Neural-network predictions

| compound | space group | theory | ΔHf [eV atom⁻¹] |
|---|---|---|---|
| TaZn33In3Pt2 | Pm | ML-r2SCAN | -0.06 |
| Pb3SnGe4Te8 | R3m, rhombohedral | ML-r²SCAN+rVV10 | -0.20 |